# Properties predicted by machine learning (not calculations)

## SiGe (Ge fraction 0.0625)/InAlP (In fraction 0.5) heterostructure, (001) orientation, at the in-plane lattice constant of Si
ML-HSE06 with spin–orbit coupling results
remark: this method failed a lab check
Ec(In₀.₅Al₀.₅P) - Ec(Si₀.₉₃₇₅Ge₀.₀₆₂₅): 0.22 eV

## Al₀.₆₂₅Ga₀.₃₇₅As₀.₈₁₂₅P₀.₁₈₇₅/In₀.₁₈₇₅Al₀.₃₁₂₅Ga₀.₅As heterostructure, (001) orientation, at the in-plane lattice constant of GaAs
ML-HSE06 with spin–orbit coupling results
remark: this method failed a lab check
Ev(Al₀.₆₂₅Ga₀.₃₇₅As₀.₈₁₂₅P₀.₁₈₇₅) - Ev(In₀.₁₈₇₅Al₀.₃₁₂₅Ga₀.₅As): -0.32 eV

## monoclinic Ge₂O₆SnSr (No. 10), (111̄) face
ML-r2SCAN results
ionization potential (IP): 5.53 eV

## crystalline AlIr electrode on amorphous HfO₂, with 2 O/nm² at the interface
ML-r2SCAN results
remark: a learned potential made the glass; this method failed a lab check
effective work function: 4.41 eV

## hexagonal Zr (No. 194), Sn in dilute solid solution
ML-r2SCAN results
solution energy E_sol (elemental solute reference): -1.29 eV

## NaLi2(HfO4)2(OH)·H2O (Cm)
ML-HSE06 results
predicted energy gap: 5.29 eV

## rhombohedral Co₃Rh₄ (No. 166)
ML-r2SCAN results
unscreened plasma frequency ωp from the r²SCAN functional: 6.29 eV

## Ni3B on Si(001), with segregated S
ML-r²SCAN with HSE06 band edges results
remark: this method failed a lab check
φBn: 0.45 eV

## Na3C4S (Immm), (011) surface
ML-BEEF-vdW, on RPBE's structures results
adsorption energy ΔE_H calculated with the BEEF-vdW functional: 0.40 eV

## tetragonal Cu₃HfP₆Ti₂ (No. 129)
ML-r2SCAN results
bulk modulus K: 139 GPa

## rhombohedral FO₄Tb₃ (No. 166), temperature: 300
ML-r2SCAN results
isotope-pure κph at T = 300 K, averaged over directions (BTE, r2SCAN): 3.15 W/m·K

## KHgF₃(110) grown on K₂Pt(111)
ML-r²SCAN+rVV10 with HSE06 band edges results
Ev(KHgF₃) - Ev(K₂Pt): -1.70 eV

## LaScO3/CaSnO3 on Sr0.5Pb0.5TiO3(001)
an ML model of a dielectric-dependent hybrid with spin–orbit coupling results
remark: this method failed a lab check
Ev(LaScO₃) - Ev(CaSnO₃): 0.89 eV

## LaZn(110)/tetragonal ZrO₂(001) stack, fit 3
ML-r²SCAN+rVV10 with HSE06 band edges results
remark: this method failed a lab check
φBn: 0.83 eV

## antimony-tellurium-sulfur glass (54 at.% Sb, 29 at.% Te and 17 at.% S)
ML-r²SCAN+rVV10 results
remark: a learned potential made the glass
per-atom formation energy: -0.01 eV atom⁻¹

## monoclinic Br₆Mn₂Sn (No. 12)
ML-HSE06 results
predicted energy gap: 3.45 eV

## triclinic B₂FeMnO₁₂Sb₂Si₂ (No. 2)
ML-r²SCAN+U results
formation energy: -2.29 eV atom⁻¹

## Si₂₆.₆Sc₆.₁La₅.₃O₄₅.₂N₁₆.₇ glass
ML-r2SCAN results
remark: a learned potential made the glass
predicted energy gap including band tails: 3.34 eV

## monoclinic As₃Mg₃P₆SbY₈ (No. 12)
ML-r²SCAN+rVV10 results
shear modulus G: 54 GPa

## C (P63/mmc), dilute Zn solute
ML-r²SCAN+rVV10 results
solution energy E_sol (elemental solute reference): 6.96 eV

## rhombohedral AsBi₅O₁₀ (No. 148)
ML-r2SCAN results
hole mass: 2.96 m0

## CsRb2AgF4 (Cmcm)
ML-HSE06 results
predicted energy gap: 4.63 eV

## Sc2Fe3Co (R-3m), (20-25) surface
ML-r2SCAN results
work function φ: 3.46 eV

## orthorhombic AcO₇P₃ (No. 59)
ML-r²SCAN+U results
remark: without LO-TO splitting
top zone-centre optical mode: 1202 1/cm